Estimated by a model fitted to DFT

alpha-CaF2, nearest-neighbor Va_Ca–W_Ca pair by surrogate HSE06 -> binding energy for Fermi level at the conduction band minimum (positive = bound) -1.25 eV
wurtzite ZnO (P6_3mc), nearest-neighbor Zn_i–Br_O pair by surrogate HSE06 -> binding energy for Br_O[1+] + Zn_i[2+] + 2 e⁻ -> (Br_O-Zn_i)[1+] (positive = bound) -0.61 eV